Approximate values: calculated results with some random noise added.

The Schottky barrier to the conduction band that approximate r²SCAN with HSE06 band edges assigns to an AuGa/6H-SiC(0001) Schottky junction (remark: this method failed its lab check) is about 1.1 eV.
Going by approximate r²SCAN+rVV10 with HSE06 band edges, the Schottky barrier to the conduction band for a Nb3B4(101)/MgTiO3(10-14) stack (remark: this method failed a lab check: a barrier's change between two metals on one substrate) should be 0.82 eV.
With the approximate r²SCAN with HSE06 band edges functional, the Schottky barrier to the conduction band for a Ni3Sn4/α-Ga2O3(0001) Schottky junction (remark: this method failed its lab check) works out to about 2.04 eV.
The approximate r²SCAN+rVV10 with HSE06 band edges number for the Schottky barrier to the conduction band of a ZrSi(001)/FeSi2(010) stack (remark: this method failed a lab check: a barrier's change between two metals on one substrate) is about 1.4 eV.
